Approximate values: calculated results with some random noise added.

The ΦBn shift that approximate HSE06+SOC assigns to B for Si in plane 3 (site 1, with 4 Si as neighbours) at a contact of amorphous Ti0.50Si0.50 on Si, sample 23 is 0.40 eV.
Property: partitioning energy (bulk Ge minus bulk Si); system: Br as an interstitial at the interface of Ge on Si(110) (1.59×10¹⁴ per cm²) (remark: another sort of site lies lower); approximate r²SCAN value: -0.17 eV.
Method: approximate HSE06+SOC; property: ΔEv (CdTe relative to Cd₀.₀₆₂₅Mg₀.₉₃₇₅Te); structure: the CdTe–CdMgTe (Cd fraction 0.0625) heterointerface, pseudomorphic on CdTe(001); value: 0.97 eV.
At the approximate HSE level, the E_bind (positive means attraction) for neutral defects for an oxygen vacancy adjacent to an interstitial hydrogen atom in bixbyite In₂O₃ (remark: the atom fills the vacancy) is 0.31 eV.
Modelling calcium substituting for hafnium adjacent to tungsten substituting for hafnium in m-HfO₂ (remark: the host may rearrange around Ca_Hf–W_Hf(+2); the host may rearrange around Ca_Hf(0)) with approximate HSE, one finds that the E_bind (positive means attraction) for (Ca_Hf-W_Hf)²⁺ formed from Ca_Hf⁰ + W_Hf²⁺ is about 0.49 eV.
If approximate r²SCAN is used for interstitial Cu at the Al₀.₅Ga₀.₅As/GaAs(001) interface (sheet concentration of 1.56×10¹⁴ atoms/cm²), the resulting ΔE_seg (GaAs bulk → interface) is about -0.2 eV.
With exchange and correlation described by approximate r²SCAN, the E_mig within the (0 0 1) plane for interstitial germanium (Geᵢ) diffusion in 4H-SiC (q = +2) is 1.92 eV.
In the approximate HSE description of chlorine substituting for oxygen adjacent to lithium substituting for gallium in β-Ga₂O₃ (C2/m, No. 12) (remark: the host may rearrange around Cl_O–Li_Ga(+2)), the E_bind (positive means attraction) for Fermi level at the host's own trapped hole's level is 0.98 eV.
Entry for nitrogen substituting for oxygen adjacent to phosphorus substituting for silicon in α-quartz SiO₂ (P3₂21, No. 154): approximate HSE (+/0) defect level below the bottom of the conduction band = 6.52 eV.
When Br migration by the interstitial mechanism in YOF (R-3m, rhombohedral, charge -1) (remark: In r2SCAN a form with the displaced host atom further from the guest, or the host further rearranged, lies up to 0.3 eV below the lowest compact form) is treated with approximate r²SCAN, the upper bound on the 3D migration barrier is about 2.9 eV.
Our approximate HSE estimate of the (0/−) defect level above the top of the valence band for oxygen substituting for phosphorus in zinc-blende InP (F4̄3m, No. 216) (remark: at or just beyond a band edge in HSE06) is 1.66 eV.
For the Schottky barrier height for electrons for Fm-3m Ni(100) on Ibam SiS2(010) (remark: this method failed a lab check: a barrier's change between two metals on one substrate), the approximate r2SCAN+rVV10 with HSE06 band edges value is about 2.6 eV.
At the approximate HSE level, the E_mig within the (0 0 1) plane for migration of the Ti_Be–V_Be pair in wurtzite BeO (q = 0) is 2.2 eV.
With the approximate r²SCAN functional, the highest transition state energy for dopant hopping for migration of the S_Si–V_Si pair in diamond-cubic Si (q = +1, unpaired electrons: 1) (remark: The lowest form's or the saddle's largest moves, in the smaller cell and then in HSE06, add up to over 0.8 Å, so HSE06's value is less sure) works out to 1.40 eV.
